Properties predicted by machine learning for materials that may not exist:

GaLuO6S (space group P312, #149), In-for-Lu substitution (In_Lu) / ML-r2SCAN with HSE06 band edges (remark: further charges may be stable) / transition level above valence band (0/-1) 5.02 eV
tetragonal TiAl3(101) deposited on cubic SrHg(110) / ML-r2SCAN+rVV10 (remark: this method failed a lab check) / work of separation 1.88 J/m²